Estimated by a model fitted to DFT

Within ML-predicted DFT-HSE06, interstitial vanadium diffusion in zinc sulphide (ZnS) (F-43m, #216) (zinc-blende, +3 charge state) is found to have a migration barrier of 1.29 eV.